Task: estimate the ML-r2SCAN result for triclinic strontium zinc titanium oxide (Sr2ZnTiO5) [#1] (remark: without LO-TO splitting).
Answer: highest optical phonon frequency at Γ 752 cm^-1

Task: estimate the ML-r2SCAN result for MgPtO3 [Cm].
Answer: mh 2.72 m_0